These calculated values have been blurred a little, so none is exact.

For the Lu-In pair (Lu_Hf–In_Hf) in monoclinic HfO2 (P21/c, No. 14), the metastable trap depth Ec − Et (2-/-) at the approximate HSE06 hybrid DFT level of theory is about 4.9 eV.
Modelling O on As's site next to Te on As's site in zinc-blende AlAs (F-43m) (remark: the host may rearrange around O_As–Te_As(0)) with approximate HSE06 hybrid DFT, one finds that the metastable donor ionization energy (0/+) is 1.25 eV.
For the metastable trap depth Ec − Et (+/2+) of the O-W pair (O_i–W_Hf) in m-HfO2 (remark: W_Hf–O_i(+2) is lower with its parts further apart), approximate HSE06 hybrid DFT yields about 3.4 eV.
The approximate HSE06 hybrid DFT metastable trap depth Ec − Et (4+/5+) for the vacancy-N pair (V_Mg–N_O) in rock-salt MgO (remark: N_O–v_Mg(+5) may not be converged; N_O–v_Mg can rearrange into a lower defect) is 5.9 eV.
Within the approximate HSE06 hybrid DFT approximation, the metastable donor ionization energy (0/+) for the Si-O pair (Si_In–O_P) in zinc-blende InP takes the value 0.9 eV.
When the Ca-C pair (Ca_Hf–C_O) in monoclinic HfO2 (P21/c, No. 14) is treated with approximate HSE06 hybrid DFT, the metastable trap depth Ec − Et (3-/2-) is about 1.65 eV.
The entry for the La-Ga pair (La_Hf–Ga_Hf) in ZrHfO4 (Pc, No. 7, ordered alloy structure) (remark: the host may rearrange around Ga_Hf–La_Hf(0)) records the approximate HSE06 hybrid DFT metastable trap depth Ec − Et (-/0) as 3.42 eV.
Note on the vacancy-P pair (V_Zr–P_Si) in ZrSiO4 (I41/amd, No. 141) (remark: P_Si–v_Zr can rearrange into a lower defect): metastable trap depth Ec − Et (2-/-) with approximate HSE06 hybrid DFT is about 4.94 eV.
The approximate HSE06 hybrid DFT number for the metastable trap depth Ec − Et (-/0) of the S-N pair (S_O–N_O) in beta-Ga2O3 (C2/m, No. 12) is 1.90 eV.
For P on Te's site next to a vacancy of Te in ZnTe (F-43m) (remark: the host may rearrange around P_Te–v_Te(-1); P_Te–v_Te can rearrange into a lower defect), the approximate HSE06 hybrid DFT metastable trap depth Ec − Et (-/0) is about 1.08 eV.
If you need the metastable donor ionization energy (0/+) for the H-Ge pair (H_i–Ge_La) in A-La2O3 (remark: the host may rearrange around Ge_La–H_i(0)), approximate HSE06 hybrid DFT gives about 2.73 eV.
For the Ge-Ge pair (Ge_Si–Ge_Si) in β-Si3N4, approximate HSE06 hybrid DFT gives the metastable trap depth Ec − Et (-/0) as about -0.07 eV.
Using approximate HSE06 hybrid DFT, we find that the metastable trap depth Ec − Et (2-/-) for B on Si's site next to interstitial H in alpha-quartz SiO2 (P3221) (remark: B_Si–H_i(-2) is lower with its parts further apart; the host may rearrange around B_Si–H_i(-2)) is 1.8 eV.
Using approximate HSE06 hybrid DFT, we find that the metastable trap depth Ec − Et (2+/3+) for N on O's site next to S on O's site in beta-Ga2O3 (C2/m) is about 3.34 eV.
In approximate HSE06 hybrid DFT, the metastable trap depth Ec − Et (+/2+) associated with Al on Si's site next to N on O's site in HfSiO4 (I41/amd) (remark: the host may rearrange around Al_Si–N_O(+2)) is 4.32 eV.
Approximate HSE06 hybrid DFT | the F-C pair (F_i–C_O) in α-quartz SiO2 (remark: C_O–F_i(+3) can rearrange into a lower defect; C_O–F_i(+3) may not be converged; C_O–F_i can rearrange into a lower defect; the host may rearrange around C_O–F_i(+3)) | metastable trap depth Ec − Et (2+/3+) | 6.15 eV
